bilayer Mn2AgAu4 by ML-r2SCAN+rVV10 (remark: this method failed a lab check) => interfacial work of separation 0.45 J/m^2
face-centered cubic Pd (100)/rhombohedral InSe (0001) interface by ML-r2SCAN+rVV10 (remark: this method failed a lab check) => separation work 1.3 J/m^2
largely disordered CuSr/HfO₂ stack, interfacial oxygen 4.5 nm⁻² by ML-r2SCAN (remark: a learned potential made the glass; this method failed a lab check) => effective work function of the metal on the dielectric 3.5 eV
Tl₂CdPbO₂S₂ (space group C2), cadmium vacancy by ML-r2SCAN with HSE06 band edges (remark: further charges may be stable) => acceptor ionization energy (0/-) 0.3 eV
a-Te₀.₇₃Se₀.₁₆Si₀.₁₁ by an ML model of a learned potential => mass per unit volume 5.1 g/cm^3
beryllium fluoride (BeF₂) (space group C2/m) by ML-r2SCAN+rVV10 => heat of formation -3.5 eV/atom
ZrSn₂P₂Se₂₁ (space group R3m) by ML-r2SCAN+rVV10 => effective hole mass 2.7 m_0
RhPd14Sb (space group Amm2) by ML-r2SCAN => heat of formation -0.1 eV/atom